Surrogate-model predictions

polar orthorhombic HfO2 in Pca21, Al replacing Hf next to interstitial Ni
functional: ML-predicted HSE06
remark: shallow levels aren't counted
(0/-) CTL above the VBM: 3.63 eV

HfZrO4 in Pc, B on Zr's site next to Cd on Zr's site, an ordered alloy
functional: surrogate HSE06
remark: shallow levels aren't counted
(+/0) CTL above the VBM: 0.88 eV

4H-SiC, vacancy-mediated Sc diffusion on the C sublattice, q=+3
functional: ML-estimated HSE06
migration barrier: 4.72 eV

theta-Al2O3, Zn replacing Al next to interstitial Cu
functional: estimated HSE06
remark: shallow levels aren't counted
(2+/+) CTL above the VBM: 0.85 eV

Si, Zr interstitial migration, q=+4
functional: surrogate r²SCAN
migration barrier: 1.75 eV

WC-type TaN, vacancy-mediated Ba diffusion on the Ta sublattice
functional: estimated r²SCAN
migration barrier: 4.17 eV

C in Fd-3m, O migration by the interstitial mechanism, diamond-cubic, charge 0
functional: ML-estimated r²SCAN
migration barrier: 3.5 eV

m-ZrO2, I replacing O next to Te replacing O
functional: surrogate HSE06
pair binding energy (I_O^{+} + Te_O^{2+} → (I_O–Te_O)^{3+}, positive means attraction): 0.58 eV

bixbyite Y2O3, Cd interstitial migration, q=0
functional: ML-estimated r²SCAN
migration barrier: 0.6 eV

β-Ga2O3, Al replacing Ga next to As replacing O
functional: estimated HSE06
pair binding energy (E_F at midgap, positive means attraction): -0.07 eV

wurtzite AlN in P63mc, Sn on Al's site next to interstitial Mn
functional: estimated HSE06
pair binding energy (Sn_Al^{+} + Mn_i^{3+} → (Sn_Al–Mn_i)^{4+}, positive means attraction): -1.71 eV

rutile GeO2 in P42/mnm, S on O's site next to Si on Ge's site
functional: estimated HSE06
pair binding energy (S_O^{4+} + Si_Ge^{0} → (S_O–Si_Ge)^{4+}, positive means attraction): 0.34 eV

GaP (gallium phosphide), In replacing Ga next to Y replacing Ga
functional: surrogate HSE06
pair binding energy (E_F at midgap, positive means attraction): -0.02 eV

Si2N2O in Cmc21, Nb on Si's site next to interstitial Na
functional: estimated HSE06
pair binding energy (E_F at the VBM, positive means attraction): -0.44 eV

wurtzite GaN in P63mc, Be on Ga's site next to interstitial O
functional: surrogate HSE06
pair binding energy (E_F at the CBM, positive means attraction): -0.44 eV

α-quartz SiO2, O antisite on the Si site next to P replacing O
functional: ML-estimated HSE06
remark: shallow levels aren't counted
(3+/2+) CTL below the CBM: 7.53 eV